amorphous Si56Y23Sc21 oxide | an ML model of a learned potential | mass density ρm: 3.3 g/cm³
amorphous Si₂₃.₆Sr₁₀.₅La₃.₄O₆₂.₆ | an ML model of a learned potential | mass density ρm: 3.4 g/cm³
amorphous germanium-arsenic-tellurium-selenium (4 at.% Ge, 19 at.% As, 23 at.% Te and 54 at.% Se) | an ML model of a learned potential | mass density ρm: 4.6 g/cm³
amorphous Se52La48 oxide | an ML model of a learned potential | mass density ρm: 4.9 g/cm³
amorphous Si₂₃.₁Ta₉.₉O₅₈.₉N₈ | an ML model of a learned potential | mass density ρm: 3.8 g/cm³
amorphous Si₂₁Y₁₀.₁Sr₉.₃O₄₆.₆N₁₃.₁ | an ML model of a learned potential | mass density ρm: 3.8 g/cm³
amorphous Al₂₀.₆W₁₂.₁O₆₇.₃ | an ML model of a learned potential | mass density ρm: 4.1 g/cm³
amorphous gallium-silicon-selenium (10 at.% Ga, 5 at.% Si and 85 at.% Se) | an ML model of a learned potential | mass density ρm: 4.1 g/cm³
amorphous germanium-arsenic-selenium-sulfur (10 at.% Ge, 17 at.% As, 63 at.% Se and 10 at.% S) | an ML model of a learned potential | mass density ρm: 3.9 g/cm³
amorphous Si₂₂.₆Ti₉.₁Y₂O₆₆.₃ | an ML model of a learned potential | mass density ρm: 2.7 g/cm³
amorphous Si₃₁.₄Sc₃.₄Ti₂.₆O₄₂N₂₀.₇ | an ML model of a learned potential | mass density ρm: 2.7 g/cm³
amorphous Si₁₈.₈Al₁₁.₆Y₅.₈O₆₃.₈ | an ML model of a learned potential | mass density ρm: 2.9 g/cm³